According to an ML model of the study of a defect (r2SCAN+rVV10, against HSE06's band edges), H_i in Zn2Sn2SbP3 [C2] (remark: further charges may be stable) has a formation energy of the defect with the Fermi level at mid-gap, under growth conditions that favour it of 1.51 eV.
According to ML-r2SCAN with HSE06 band edges, V_Mg in MgAlO(BO3) [C2/m] (in the growth that favours it most) (remark: further charges may be stable) has a formation energy for E_F in the middle of the band gap of 1.04 eV.